Values estimated by a neural network for known or invented materials (not first-principles results)

[ML-DFT-HSE06] amorphous Ni50Mg50 oxynitride with 38% N (remark: a learned potential made the glass): estimated band gap (tail states included) = 3.05 eV
[ML-DFT-r2SCAN] tantalum silicon magnesium oxide glass (Ta0.43Si0.39Mg0.18O2.035) (remark: a learned potential made the glass): estimated band gap (tail states included) = 3.83 eV
[ML-DFT-HSE06] Se-Sb-S-As glass (41 at.% Sb, 9 at.% S and 4 at.% As, balance Se) (remark: a learned potential made the glass): estimated E_gap (excl. tail states) = 1.85 eV
[ML-DFT-r2SCAN] amorphous Sr40Sb35Al25 oxide (remark: a learned potential made the glass): estimated band gap (tail states included) = 3.26 eV
[ML-DFT-HSE06] melt-quenched amorphous 76.5SiO2·23.5Ta2O5 (remark: a learned potential made the glass): estimated band gap (tail states included) = 5.22 eV
[ML-DFT-r2SCAN] SiTaTiON glass (23.08 at.% Si, 8.9 at.% Ta, 0.99 at.% Ti, 60.33 at.% O and 6.7 at.% N) (remark: a learned potential made the glass): estimated band gap (tail states included) = 2.88 eV
[ML-DFT-r2SCAN] silicon magnesium titanium oxide glass (Si0.62Mg0.27Ti0.11O1.73) (remark: a learned potential made the glass): estimated band gap (tail states included) = 3.17 eV
[ML-r²SCAN+D3] Te-Si-Ge glass (11 at.% Si and 8 at.% Ge, balance Te) (remark: a learned potential made the glass): estimated E_gap (excl. tail states) = 1.01 eV
[ML-DFT-r2SCAN] amorphous Si82Y13Sc5 oxynitride with 35% N (remark: a learned potential made the glass): estimated band gap (tail states included) = 3.42 eV
[ML-DFT-HSE06] Ge-Se-Te-Sb glass (21 at.% Se, 20 at.% Te and 15 at.% Sb, balance Ge) (remark: a learned potential made the glass): estimated E_gap (excl. tail states) = 1.36 eV
[ML-DFT-HSE06] SiTiScON glass (22.4 at.% Si, 10.1 at.% Ti, 4.8 at.% Sc, 43.9 at.% O and 18.8 at.% N) (remark: a learned potential made the glass): estimated band gap (tail states included) = 3.21 eV
[ML-DFT-r2SCAN] amorphous Ta48Si34Y18 oxynitride with 40% N (remark: a learned potential made the glass): estimated band gap (tail states included) = 2.62 eV
[ML-r²SCAN+D3] S-Si-As glass (31 at.% Si and 27 at.% As, balance S) (remark: a learned potential made the glass): estimated E_gap (excl. tail states) = 2.20 eV
[ML-DFT-r2SCAN] amorphous Sc76As24 oxynitride with 5% N (remark: a learned potential made the glass): estimated band gap (tail states included) = 3.49 eV
[ML-r²SCAN+D3] Ge-S-Te glass (43 at.% S and 12 at.% Te, balance Ge) (remark: a learned potential made the glass): estimated E_gap (excl. tail states) = 1.56 eV
[ML-DFT-r2SCAN] melt-quenched amorphous 65.8SiO2·26.6Ta2O5·7.6SrO (remark: a learned potential made the glass): estimated band gap (tail states included) = 3.94 eV
[ML-DFT-HSE06] Se-Te-As glass (21 at.% Te and 8 at.% As, balance Se) (remark: a learned potential made the glass): estimated E_gap (excl. tail states) = 1.72 eV
[ML-DFT-r2SCAN] melt-quenched amorphous 87.6SiO2·6.2Ta2O5·6.2La2O3 (remark: a learned potential made the glass): estimated band gap (tail states included) = 4.25 eV
[ML-DFT-HSE06] amorphous As91La6Zn3 oxynitride with 26% N (remark: a learned potential made the glass): estimated band gap (tail states included) = 3.39 eV
[ML-DFT-r2SCAN] amorphous Si42Al36La22 oxynitride with 39% N (remark: a learned potential made the glass): estimated band gap (tail states included) = 3.07 eV
[ML-r²SCAN+D3] Te-Sb-Ge-As-Se glass (24 at.% Sb, 19 at.% Ge, 14 at.% As and 10 at.% Se, balance Te) (remark: a learned potential made the glass): estimated E_gap (excl. tail states) = 1.04 eV
[ML-r²SCAN+D3] Ge-As-Se glass (33 at.% As and 32 at.% Se, balance Ge) (remark: a learned potential made the glass): estimated E_gap (excl. tail states) = 1.32 eV
[ML-DFT-HSE06] Se-Te-S-Si glass (14 at.% Te, 9 at.% S and 8 at.% Si, balance Se) (remark: a learned potential made the glass): estimated E_gap (excl. tail states) = 2.01 eV
[ML-DFT-r2SCAN] AlSiTaMgON glass (16.9 at.% Al, 9.8 at.% Si, 7.1 at.% Ta, 3.8 at.% Mg, 54.3 at.% O and 8.1 at.% N) (remark: a learned potential made the glass): estimated band gap (tail states included) = 3.25 eV
[ML-DFT-r2SCAN] silicon magnesium scandium oxide glass (Si0.52Mg0.29Sc0.19O1.615) (remark: a learned potential made the glass): estimated band gap (tail states included) = 4.33 eV
[ML-r²SCAN+D3] Ga-As-Si glass (17 at.% As and 8 at.% Si, balance Ga) (remark: a learned potential made the glass): estimated E_gap (excl. tail states) = 1.68 eV
[ML-DFT-r2SCAN] silicon yttrium strontium oxide glass (Si0.8Y0.12Sr0.08O1.86) (remark: a learned potential made the glass): estimated band gap (tail states included) = 4.66 eV
[ML-DFT-HSE06] silicon tantalum aluminum oxide glass (Si0.67Ta0.17Al0.16O2.005) (remark: a learned potential made the glass): estimated band gap (tail states included) = 5.05 eV
[ML-DFT-r2SCAN] amorphous Ti55S23Y22 oxide (remark: a learned potential made the glass): estimated band gap (tail states included) = 2.91 eV
[ML-DFT-HSE06] silicon lanthanum magnesium oxide glass (Si0.58La0.31Mg0.11O1.735) (remark: a learned potential made the glass): estimated band gap (tail states included) = 5.75 eV
[ML-DFT-r2SCAN] amorphous Si81Ta19 oxynitride with 40% N (remark: a learned potential made the glass): estimated band gap (tail states included) = 2.33 eV
[ML-r²SCAN+D3] S-Ge-Si glass (14 at.% Ge and 7 at.% Si, balance S) (remark: a learned potential made the glass): estimated E_gap (excl. tail states) = 2.50 eV